README: all listed values are machine-learned estimates of what the stated method would give and should not be cited as calculations or measurements. Some random noise has been added.

Estimated DFT (r2SCAN) interfacial segregation energy (energy at the preferred interface site, taking the semiconductor interior as zero) for bismuth substituting for Si at the interface between TiNi2Ga (relaxed from COD 1522461) and Si(111) (remark: an idealized interface): about -0.5 eV.
Checked the estimated r2SCAN+rVV10 work of separation (relaxed separated slabs minus the joined interface, per unit area, with the impurity on its preferred side) for Ru(0001) bonded to HfO2(-111) (baddeleyite type) with 6.9e14 atoms/cm² of oxygen in between (remark: this method failed a lab check: a work of adhesion's change between two substrates) and got 1.5 J m-2.
The association energy for neutral defects (positive if bound) obtained with estimated hybrid DFT (HSE06) for a vacancy of C next to In on Si's site in 4H-SiC (P63mc) is 3.8 eV.
Checked the estimated DFT (r2SCAN) minimum segregation energy (interface minus semiconductor interior, at the most favourable site) for substitutional bismuth on the Ge site placed at the YPt3-on-Ge(111) interface (remark: an idealized interface) and got about -1.2 eV.
Note that the estimated hybrid DFT (HSE06) E_bind (energy cost of separating the pair) for neutral defects for the (Hf_i–Se_O) defect complex in quartz (O2Si) (P3_221) is 0.18 eV.
The entry for nitrogen at a site normally held by Mo as a nearest neighbour of indium at a site normally held by Te in monolayer MoTe2 records the estimated hybrid DFT (HSE06) pair dissociation energy (energy needed to split the neutral pair into isolated neutral defects) as about 2.6 eV.
Estimated r2SCAN+rVV10 | a layer of Pt(001) on a substrate of Fe2P-structured Pd2Si(11-21) with 1.9 atoms/nm² of carbon sandwiched between them (remark: this method has passed no lab check, and failed one on pairs that react) | relaxed separation work | 3.7 J m-2
Estimated DFT (r2SCAN) predicts the segregation energy for tantalum at an interstitial site at an interface site in the Mg (hcp)/SiGe(110) stack (remark: an idealized interface) to be -0.53 eV.
If you need the E_b (positive if bound) for neutral pair from neutral constituents for a nearest-neighbor V_{Si}–W_{i} pair in zinc-blende SiGe (an ordered alloy), estimated hybrid DFT (HSE06) gives 2.0 eV.
The value we adopt for the estimated r2SCAN+rVV10 interfacial work of separation of Au(111) bonded to rock salt-structured NaF(001) with titanium at a coverage of 0.80 ML in between (remark: this method failed a lab check: a work of adhesion's change between two substrates) is 1.0 J m-2.
If estimated DFT (r2SCAN) is used for zinc at an interstitial site placed at the TiCu2Al-on-Si(110) interface (remark: an idealized interface), the resulting interfacial segregation energy (energy at the preferred interface site, taking the semiconductor interior as zero) is about -2.3 eV.
Our estimated r2SCAN+rVV10 estimate of the work of separation (relaxed separated slabs minus the joined interface, per unit area, with the impurity on its preferred side) for the interface between Os(0001) and delafossite-structured PtCoO2(01-12) containing an amount of carbon equivalent to 1/3 ML (remark: this method has passed no lab check, and failed one on pairs that react) is 1.22 J m-2.
When a layer of Sc(0001) on a substrate of spinel-structured MgAl2O4(001) with 6.1 fluorine atoms per square nanometre sandwiched between them (remark: not checked against measurements) is treated with estimated DFT (r2SCAN), the relaxed work of separation (cost per unit area of detaching the film, with the impurity on the more favourable face) is 0.2 J m-2.
